Estimated by a model fitted to DFT

surrogate r2SCAN+rVV10 gives Pm-3m YbHg(100) on P-3m1 TiSe2(0001) a work of separation of 2.32 J/m². surrogate r2SCAN+rVV10 predicts that cubic RuAl(110) covered by hexagonal Ru2B3(10-10) has a work of separation of 4.97 J/m². surrogate r2SCAN+rVV10 gives marcasite-type CuSe2(001) covered by bcc Cr(100) a work of separation of 3.1 J/m². surrogate r2SCAN+rVV10 predicts that monoclinic ZrTe3(001) covered by tetragonal Co2B(101) has a work of separation of 1.58 J/m². surrogate r2SCAN+rVV10 gives Cmcm CrB(111) on I4/mmm Hf3Te2(001) a work of separation of 0.56 J/m². surrogate r2SCAN+rVV10 gives La(001) in contact with HfC(001) (remark: this method has passed no lab check, and failed one on pairs that react) a work of separation of 1.92 J/m². surrogate r2SCAN+rVV10 gives orthorhombic SrCaGe(100) covered by trirutile MgSb2O6(101) a work of separation of 1.78 J/m². surrogate r2SCAN+rVV10 gives rhombohedral SrSn2As2(0001) covered by monoclinic NbTe2(10-1) a work of separation of 0.31 J/m². surrogate r2SCAN+rVV10 gives orthorhombic Cs2S3(110) covered by β′-NbRu(110) (remark: this method failed a lab check: work of separation) a work of separation of 1.56 J/m². surrogate r2SCAN+rVV10 gives Pm-3m MgAu(100) on Fm-3m SrS(100) (remark: this method failed a lab check: work of separation) a work of separation of 0.75 J/m². surrogate r2SCAN+rVV10 predicts that trigonal NiTe2(0001) covered by orthorhombic YGe3(001) has a work of separation of 1.02 J/m². surrogate r2SCAN+rVV10 predicts that half-Heusler YNiSb(100) covered by cubic CdSe(110) has a work of separation of 1.12 J/m². surrogate r2SCAN+rVV10 gives CoAl(110) on HfO2(−111) (baddeleyite structure) (remark: this method failed a lab check: a work of adhesion's change between two substrates) a work of separation of 1.25 J/m². surrogate r2SCAN+rVV10 predicts that I41md TaP(103) on P42/mnm ZnF2(110) (remark: this method failed a lab check: work of separation) has a work of separation of 0.62 J/m². surrogate r2SCAN+rVV10 gives P4/mmm FePt(101) on R-3c FeBO3(0001) (remark: this method failed a lab check: work of separation) a work of separation of 1.11 J/m². surrogate r2SCAN+rVV10 predicts that F-43m DyNiSb(110) on P212121 KAs(001) has a work of separation of 0.88 J/m². surrogate r2SCAN+rVV10 predicts that perovskite CaSnO3(001) covered by tetragonal ZnSnP2(110) has a work of separation of 1.29 J/m². surrogate r2SCAN+rVV10 gives P6/mmm YGa2(11-20) on R3m GeTe(11-20) (remark: this method failed a lab check: work of separation) a work of separation of 1.25 J/m². surrogate r2SCAN+rVV10 predicts that Sb(0001) in contact with B-ended ScB2(0001) (remark: this method has passed no lab check, and failed one on pairs that react) has a work of separation of 1.44 J/m². surrogate r2SCAN+rVV10 gives cubic CaO(100) covered by MoSi2-type TaNi2(001) (remark: this method failed a lab check: work of separation) a work of separation of 1.01 J/m². surrogate r2SCAN+rVV10 gives tetragonal K2MgH4(001) covered by monoclinic BiSe2(100) a work of separation of 0.35 J/m². surrogate r2SCAN+rVV10 gives P63mc AlN(10-10) on Pnma Ca2Ge(100) a work of separation of 1.82 J/m². surrogate r2SCAN+rVV10 gives monoclinic BiO2(001) covered by scheelite-type CaZnF4(101) a work of separation of 0.89 J/m². surrogate r2SCAN+rVV10 gives trigonal CaSb2O6(10-12) covered by C15 LuIr2(100) (remark: this method failed a lab check: work of separation) a work of separation of 3.18 J/m².